{"formula": "AlGe2P", "sg": "R3m", "case": "(10-11) surface", "xc": "ML-r2SCAN", "specific surface energy [J/m^2]": 1.16}
{"formula": "Mg3ZnCd8Te12", "sg": "P1", "xc": "ML-HSEsol", "predicted bandgap energy [eV]": 1.95}